Estimated by a model fitted to DFT

Fm-3m BaF2(110) on Fm-3m SrTe(100) / ML-predicted r²SCAN+rVV10 / work per unit area to separate the interface into two free surfaces 0.42 J m-2
Fm-3m Au(100) on P4mm BaTiO3(110) / ML-predicted r²SCAN+rVV10 (remark: this method failed a lab check: work of separation) / work per unit area to separate the interface into two free surfaces 0.77 J m-2
ZnGeP2(110) (I-42d)/LiBr(100) (Fm-3m) / ML-predicted r²SCAN+rVV10 / work per unit area to separate the interface into two free surfaces 0.33 J m-2
Al(111) on LaGaO3(010) (orthorhombic perovskite structure) / ML-predicted r²SCAN+rVV10 (remark: this method failed a lab check: a work of adhesion's change between two substrates) / reversible work per unit area to separate the interface into two free surfaces 2.33 J m-2
InF3(01-12) (R-3c)/InGaO3(0001) (P63/mmc) / ML-predicted r²SCAN+rVV10 / work per unit area to separate the interface into two free surfaces 1.4 J m-2
ZrRh3(111) (Pm-3m)/YCo5(0001) (P6/mmm) / ML-predicted r²SCAN+rVV10 / work per unit area to separate the interface into two free surfaces 4.33 J m-2
LaOS(110) (Cmce)/MgBr2(0001) (P-3m1) / ML-predicted r²SCAN+rVV10 / work per unit area to separate the interface into two free surfaces 0.29 J m-2
TaRuSb(110) (F-43m)/Cs2ZrCl6(110) (Fm-3m) / ML-predicted r²SCAN+rVV10 / work per unit area to separate the interface into two free surfaces 0.47 J m-2